Within ML-r²SCAN, tetragonal ZrCo4Ge6 (space group #121) is found to have an unscreened plasma frequency of 2.93 eV.
Within ML-r²SCAN, monoclinic Li2Se2O7 (space group #4) is found to have a hole effective mass mp* of 15.6 m_e.
Within ML-r2SCAN+rVV10, a-(HfO2)0.619(P2O5)0.2(Nb2O5)0.09(SiO2)0.09 (remark: a learned potential made the glass) is found to have a tensile modulus of 83 GPa.
A (11-26) slab of rhombohedral Sn2La3 (space group #148) was studied in ML-r²SCAN, where its workfunction equals 3.01 eV.